Formula & Symmetry & Method & Remark & Highest zone-center phonon [cm⁻¹] \\
\hline
PrNi2P2O8 & P-1, no. 2 & ML-r²SCAN+U & without LO-TO splitting & 1138 \\
Ti9S2 & Immm, no. 71 & ML-r2SCAN & without LO-TO splitting & 405 \\
Y2Mg3Bi4O12 & P-1 & ML-HSEsol & without LO-TO splitting & 671 \\
Hf4SbO6(AsO4)3 & Cm & ML-r2SCAN & without LO-TO splitting & 982 \\
C5W2O12 & C2/m, no. 12 & ML-PBEsol+U & without LO-TO splitting & 1724 \\
Ti5Si3 (pentatitanium trisilicide) & P6_3/mcm, no. 193 & ML-r2SCAN & without LO-TO splitting & 453 \\
Sn2Ni9Hf & P4/mmm, no. 123 & ML-r2SCAN & without LO-TO splitting & 290 \\
LaVO3 (lanthanum vanadite) & P1, no. 1 & ML-r2SCAN & without LO-TO splitting & 671 \\